# Properties predicted by machine learning for possibly hypothetical materials

[ML-r2SCAN+rVV10] 62TeO2–38MgO glass (mol%) (remark: a learned potential made the glass): mass density ρ_m = 4.94 g/cm³
[ML-r2SCAN+rVV10] 45Al2O3–38.5Y2O3–16.5HfO2 glass (mol%) (remark: a learned potential made the glass): mass density ρ_m = 4.77 g/cm³
[ML-r2SCAN+rVV10] Si0.37Sn0.3Zr0.21B0.12O1.137N0.535 glass (remark: a learned potential made the glass): mass density ρ_m = 4.47 g/cm³
[ML-r2SCAN] Co51Fe23B26 glass (remark: a learned potential made the glass): mass density ρ_m = 7.89 g/cm³
[ML-r2SCAN+rVV10] Lu0.82Ti0.18O0.95N0.427 glass (remark: a learned potential made the glass): mass density ρ_m = 8.69 g/cm³
[ML-r2SCAN+rVV10] 40.8Bi2O3–46.5PbO–12.7BaO glass (mol%) (remark: a learned potential made the glass): mass density ρ_m = 7.90 g/cm³
[ML-r2SCAN+rVV10] amorphous Al57Mg31Nb12 oxide (remark: a learned potential made the glass): mass density ρ_m = 3.41 g/cm³
[ML-r2SCAN+rVV10] amorphous Ga59Mg23P18 oxide (remark: a learned potential made the glass): mass density ρ_m = 4.16 g/cm³